Q: What does ML-r2SCAN give for Ac$_{2}$CdO$_{4}$ [Pnma]?
A: The α$_{V}$/3 at 300 K is 7.6 ×10⁻⁶ K⁻¹.

Q: What does ML-r2SCAN+rVV10 give for the SrSnO$_{3}$(001)–Tl(0001) interface (remark: this method failed a lab check)?
A: The work of separation is 0.81 J/m².

Task: estimate the ML-HSE06 with spin–orbit coupling result for the In$_{0.0625}$Ga$_{0.9375}$As$_{0.875}$P$_{0.125}$/GaSb$_{0.5625}$As$_{0.4375}$ interface, coherently strained to (001)-oriented InP (remark: this method failed a lab check).
Answer: valence band offset E$_{v}$(In$_{0.0625}$Ga$_{0.9375}$As$_{0.875}$P$_{0.125}$) − E$_{v}$(GaAs$_{0.4375}$Sb$_{0.5625}$) -0.30 eV

Q: What does ML-r2SCAN give for Ga$_{2}$Ru$_{3}$Hf$_{2}$ [C2/m]?
A: The plasma frequency is 3.11 eV.

Q: What does ML-r2SCAN give for Rh$_{5}$CrMg$_{2}$Si$_{2}$ [P4/mbm]?
A: The plasma frequency is 2.47 eV.

Q: What does ML-r2SCAN give for TiAl$_{2}$InO$_{6}$ [I4/mmm]?
A: The high-frequency dielectric constant is 4.14.

Q: What does ML-r2SCAN+rVV10 give for La$_{5}$Te$_{5}$S$_{2}$ [C2/m]?
A: The estimated E$_{g}$ is 0.00 eV.

Task: estimate the ML-r2SCAN result for the (100) surface of AlRhO3 [Pnma].
Answer: surface energy σ 1.88 J/m²